Approximate values: calculated results with some random noise added.

Checked the approximate r²SCAN E_f^vac for vacancy-assisted diffusion of substitutional Pd on Ir sites in fcc Ir (Fm3̄m) and got about 1.95 eV.
If you need the highest saddle-point energy for solute jumps for vacancy-assisted diffusion of substitutional O on Si sites in 4H-SiC (P6₃mc, neutral, unpaired electrons: 2) (remark: In r2SCAN the search met a form with two or more host atoms on other elements' sites, 5.6 eV under the path's top; The r2SCAN search in 96 sites also met a path whose top is at only about 6.6 eV; If the spin changes on the way, to 0 unpaired electrons, the barrier in r2SCAN could be as low as 5.44 eV; If the spin changes on the way, to 0 unpaired electrons, the barrier in HSE06 could be as low as 5.82 eV, or lower if opposite spins part; In r2SCAN, in the smaller cell, this record's own spin lies at only 6.23 eV at the highest saddle of the path with 0 unpaired electrons), approximate HSE gives about 7.49 eV.
The E(impurity in Ge) − E(impurity in Si) obtained with approximate r²SCAN for the Ge/Si(111) heterojunction with Se on an interfacial Ge or Si site (1.95×10¹⁴ atoms/cm²) is about 0.17 eV.
According to approximate HSE, the binding energy for Te_{As} (q = +1) + Hᵢ (q = +1) + 2 e⁻ -> (Te_{As}–Hᵢ) (q = 0) (> 0 is attractive) for a defect pair of H in an interstitial position and substitutional Te on the As site in CuAu-I ordered In₀.₅Ga₀.₅As (P4̄m2, ordered alloy) (remark: the host may rearrange around Te_As–H_i(0)) equals 0.12 eV.
The approximate r2SCAN (VASP, relaxed, force limit: 0.01) result for the bulk-to-site segregation energy of Se replacing Si in atomic layer 3 of the interface between amorphous Ti₀.₅₀(Si,Ge)0.50 and Si₀.₅Ge₀.₅ (site 3, coordinated to 1 Ge and 3 Si, wide sample 3) is -1.18 eV.
For reference, the approximate HSE binding energy for neutral pair from neutral constituents (> 0 is attractive) for a defect pair of substitutional Mg on the Al site and substitutional Ga on the Al site in sapphire (Al₂O₃) is 0.10 eV.
Approximate LDA (VASP, on a learned potential's structure, mesh ang: 32) E_seg per defect for a Σ7(123) grain boundary in Ir with P at interstitial site 2 and C at interstitial site 3: -1.4 eV.
The approximate r²SCAN (−2/−1) thermodynamic transition level above the valence band edge for a defect pair of substitutional Sc on the Al site and substitutional Ge on the Al site in wurtzite AlN (remark: some electrons of Ge_Al–Sc_Al(-2) may be the host's own) is 4.62 eV.
At the approximate HSE level, the (−1/0) thermodynamic transition level below the conduction band edge for a defect pair of a missing O atom and substitutional Sn on the Si site in alpha-quartz SiO₂ (P3₂21) is 1.66 eV.
The (0/+1) thermodynamic transition level above the valence band edge that approximate r²SCAN assigns to a defect pair of substitutional O on the S site and substitutional Cl on the S site in 2H-WS₂ is 0.73 eV.
The approximate r2SCAN+rVV10 with HSE06 band edges data give the Ev(Cu₂WS₄) - Ev(HfS₂) for the HfS₂/Cu₂WS₄ vdW heterojunction (remark: this method failed a lab check: barrier for holes) as 0.25 eV.
For C replacing As at the interface between Al₀.₂₅Ga₀.₇₅As and the GaAs(001) substrate (1.56×10¹⁴ atoms/cm²), the approximate HSE energy to transfer the dopant from the GaAs interior to the interface is about -0.1 eV.
The approximate r²SCAN data give the segregation energy from bulk Ge for C_Ge or C_Si at the Ge/Si₀.₂₅Ge₀.₇₅(001) heterointerface (0.79×10¹⁴ atoms/cm²) (remark: the alloy is an ordered stand-in) as about -0.12 eV.
If approximate HSE is used for a defect pair of Sb on a lattice site and As on a lattice site in diamond-cubic Ge, the resulting binding energy for neutral pair from neutral constituents (> 0 is attractive) is 0.24 eV.
Going by approximate r2SCAN+rVV10 with HSE06 band edges, the Ev(ZrNBr) - Ev(BN) for BN on ZrNBr (remark: this method failed a lab check: barrier for holes) should be about -0.40 eV.
